formula	space group	system	method	remark	result
(001)-oriented Y$_{4}$RuRh$_{2}$ surface	I4/mmm, #139	-	ML-r²SCAN	-	work function 3.2 eV
Pb2H2ZrS5	C2/m	-	ML-r²SCAN	-	ε$_{s}$ 45
LaNb3(PO4)6	R3	-	ML-r²SCAN	-	shear modulus 37 GPa
amorphous Co59La24Ti17 oxide	-	-	ML-r²SCAN	a learned potential made the glass	dielectric constant κ (static) 19
LaYO$_{2}$Se	P2$_{1}$/m, #11	-	ML-r²SCAN	-	E$_{form}$ -3.4 eV per atom
P4$_{3}$2$_{1}$2 SiO$_{2}$(100)/Pnma MoO$_{3}$(100)	-	-	ML-r2SCAN+rVV10 with HSE06 band edges	-	valence band offset of SiO$_{2}$ with respect to MoO$_{3}$ 0.2 eV
Cr(110)/Zr-terminated orthorhombic perovskite-structured SrZrO$_{3}$(010) interface	-	-	ML-r2SCAN+rVV10 with HSE06 band edges	-	electron Schottky barrier 1.4 eV
amorphous Si55Al26Ba19 oxide	-	-	ML-r2SCAN+rVV10	a learned potential made the glass	E$_{form}$ -3.1 eV per atom
P2$_{1}$/m V$_{2}$O$_{5}$(001)/P4$_{2}$/mnm TiO$_{2}$(110)	-	-	ML-r2SCAN+rVV10 with HSE06 band edges	-	valence band offset of V$_{2}$O$_{5}$ with respect to TiO$_{2}$ -1.7 eV
Ti2VSn	Pmmm	-	ML-r²SCAN	-	bulk modulus 113 GPa
two-layer SrHCl slab	-	-	ML-r2SCAN+rVV10	this method failed a lab check	work of separation W$_{sep}$ 0.37 J/m^2
(201)-oriented Sc$_{5}$Al$_{3}$ surface	C2/m, #12	-	ML-r²SCAN	-	γ$_{surf}$ 1.4 J/m^2
Al$_{7}$In$_{2}$Ga$_{14}$BAs$_{24}$	P$\bar{1}$, #2	-	ML-HSE	-	estimated bandgap 1.5 eV
(112)-oriented Sc$_{6}$Ni$_{5}$Pd surface	Immm, #71	-	ML-r²SCAN	-	γ$_{surf}$ 1.4 J/m^2
(103)-oriented ThCo$_{2}$Ge$_{2}$ surface	I4/mmm, #139	-	ML-RPBE	-	DFT (RPBE) adsorption energy for O* -1.1 eV
Rb2Sr3Ti4O11(OH)2	Fmm2	(100) surface	ML-r2SCAN+rVV10	-	ionization potential 3.2 eV
Ca2In on In2AsP(001)	-	-	ML-r2SCAN with HSE06 band edges	this method failed a lab check	electron Schottky barrier -0.4 eV
Ag$_{2}$CuO(SeO$_{3}$)	Pc, #7	(010) slab, from the bulk band edges	ML-r²SCAN	-	ionization potential 5.6 eV
(112)-oriented Te$_{6}$Sn$_{5}$ surface	C2/c, #15	-	ML-RPBE	-	DFT (RPBE) adsorption energy for S* 0.4 eV
Hf4C2NCl2	P1	-	ML-HSE	-	estimated bandgap 0.0 eV
La$_{2}$Al$_{4}$Zn$_{4}$InGa$_{8}$	P4/mbm, #127	-	ML-GGA-PBEsol	-	shear modulus 28 GPa
P4$_{2}$/mmc PtS(101)/P6$_{3}$/mmc K$_{3}$As(0001)	-	-	ML-r2SCAN+rVV10 with HSE06 band edges	-	valence band offset of PtS with respect to K$_{3}$As -0.2 eV
BaThP$_{2}$S$_{8}$	P4$_{2}$/mbc, #135	calculated at 300 K	ML-r2SCAN+rVV10	-	phonon thermal conductivity of the isotopically pure crystal 1.8 W m⁻¹ K⁻¹
Pd(111)/B-terminated aluminium diboride-structured TiB$_{2}$(0001) interface	-	-	ML-r2SCAN+rVV10	this method failed a lab check	W$_{sep}$ 4.5 J/m^2
La3YGa4O12	C2/c	-	ML-r²SCAN	-	bulk modulus 153 GPa
LaMnCoGe$_{2}$	P4/nmm, #129	-	ML-r²SCAN	-	bulk modulus 92 GPa
film of Zr$_{3}$Mg on HfO$_{2}$	-	-	ML-r²SCAN	a learned potential made the glass	unrelaxed work of separation 2.7 J/m^2
Tl$_{3}$FeF$_{6}$	P2$_{1}$/c, #14	-	ML-PBEsol+U	without LO-TO splitting	highest Γ-point phonon frequency 480 cm^-1
CrFe$_{2}$Co$_{2}$Pt$_{13}$Rh$_{16}$	P4/mmm, #123	-	ML-r²SCAN	-	E$_{form}$ -0.1 eV per atom
(010)-oriented BaCAs$_{8}$O$_{12}$F$_{6}$ surface	P2/m, #10	-	ML-r²SCAN	-	ionization potential 7.1 eV
amorphous gallium-silicon-tellurium (29 at.% Ga, 42 at.% Si and 29 at.% Te)	-	-	ML-r2SCAN+rVV10	a learned potential made the glass	E$_{form}$ 0.0 eV per atom
film of crystalline Os$_{3}$Tc on Al$_{2}$O$_{3}$	-	-	ML-r²SCAN	a learned potential made the glass; this method failed a lab check	eWF 4.8 eV